Calculated results with some random noise added

| Compound | Symmetry | System | Method | Remark | Result |
|---|---|---|---|---|---|
| ordered Hf$_{0.5}$Zr$_{0.5}$O$_2$ | Pc | Al–vacancy defect pair (Al$_\text{Hf}$–V$_\text{O}$), ordered alloy structure | approximate hybrid DFT (HSE06) | - | pair binding energy (Al$_\text{Hf}$′ + V$_\text{O}$′′ ⇌ (Al$_\text{Hf}$–V$_\text{O}$)′′′, energy cost of separating the pair) 0.12 eV |
| o-hafnium oxide | Pca2$_1$ | F–La defect pair (F$_\text{O}$–La$_\text{Hf}$) | approximate hybrid DFT (HSE06) | - | pair binding energy (Fermi energy at mid-gap, energy cost of separating the pair) 0 eV |
| 3C-silicon carbide | - | interstitial H diffusion, q = +1 | approximate DFT (r2SCAN) | - | barrier to long-range migration in three dimensions 0.62 eV |
| c-indium oxide | - | Zn–Zn defect pair (Zn$_\text{In}$–Zn$_\text{In}$) | approximate hybrid DFT (HSE06) | the host may rearrange around Zn_In–Zn_In(+1); the host may rearrange around Zn_In(+1) | pair binding energy (Zn$_\text{In}^{×}$ + Zn$_\text{In}^{•}$ ⇌ (Zn$_\text{In}$–Zn$_\text{In}$)$^{•}$, energy cost of separating the pair) 1.51 eV |
| wurtzite GaN | P63mc | Cd on Ga's site next to a vacancy of Ga | approximate hybrid DFT (HSE06) | Cd_Ga–v_Ga can rearrange into a lower defect | pair binding energy (Cd$_\text{Ga}$′ + V$_\text{Ga}$′′ ⇌ (Cd$_\text{Ga}$–V$_\text{Ga}$)′′′, energy cost of separating the pair) -0.67 eV |
| sapphire (alumina) | - | Ge–O defect pair (Ge$_\text{Al}$–O$_\text{i}$) | approximate hybrid DFT (HSE06) | - | pair binding energy (Ge$_\text{Al}^{•}$ + O$_\text{i}$′′ ⇌ (Ge$_\text{Al}$–O$_\text{i}$)′, energy cost of separating the pair) 0.66 eV |
| beta-gallium oxide | - | Mg–Si defect pair (Mg$_\text{Ga}$–Si$_\text{Ga}$) | approximate hybrid DFT (HSE06) | - | ε(+/0) − E$_v$ 0.18 eV |
| h-boron nitride | - | N–vacancy defect pair (N$_\text{B}$–V$_\text{B}$) | approximate hybrid DFT (HSE06) | N_B–v_B(+3) can rearrange into a lower defect; a lower state of N_B–v_B(+3) may be missing; N_B–v_B(+3) may not be converged; N_B–v_B(+2) may not be converged | ε(3+/2+) − E$_v$ 0.32 eV |
| wurtzite aluminum nitride | P6$_3$mc | O–Zr defect pair (O$_\text{N}$–Zr$_\text{Al}$) | approximate hybrid DFT (HSE06) | - | pair binding energy (Fermi energy at the conduction band edge, energy cost of separating the pair) 1.93 eV |
| zinc-blende ZnTe | - | interstitial Mn diffusion, q = +2, unpaired electrons: 5 | approximate DFT (r2SCAN) | - | barrier to long-range migration in three dimensions 0.3 eV |
| Sc2O3 | Ia-3 | Cl migration by the interstitial mechanism, bixbyite, charge +1 | approximate hybrid DFT (HSE06) | - | barrier to long-range migration in three dimensions 2.12 eV |
| tetragonal zirconia | - | interstitial Al diffusion, q = +3 | approximate DFT (r2SCAN) | 1 of the search's elastic bands or relaxations gave no result, which could hide a lower path; The r2SCAN search in 96 sites also met a path whose top is at only about 2.1 eV | ΔE$_m$ for migration in the (0 0 1) plane 3.01 eV |